Machine-learning estimates, not calculations

formula	theory	remark	work of separation [J/m²]
P6̄m2 ZrTe(101̄1)/P6₃mc CdSe(101̄0)	estimated r²SCAN+rVV10	this method failed a lab check: work of separation	1.41
Fm-3m CoSi2(111) on Fm-3m Co2MnSi(111)	estimated r²SCAN+rVV10	-	6.04
Pnma IrGe(011)/P3̄m1 MgBe₂N₂(101̄1)	estimated r²SCAN+rVV10	this method failed a lab check: work of separation	1.06
Fddd RuAl₂(111)/P3̄m1 BaMg₂Bi₂(101̄1)	estimated r²SCAN+rVV10	-	1.41
P6₃/mmc Zr(0001)/R3̄m PdCoO₂(011̄2)	estimated r²SCAN+rVV10	-	4.32
I4̄2d CuInS₂(101)/R3̄m MgAl₂Se₄(0001)	estimated r²SCAN+rVV10	-	0.21
Pbcn FeAl₃Si₂(001)/R3̄m RbNdO₂(0001)	estimated r²SCAN+rVV10	this method failed a lab check: work of separation	0.53
Pm-3m ZrRh3(100) on Pm-3m LaZn(110)	estimated r²SCAN+rVV10	-	3.94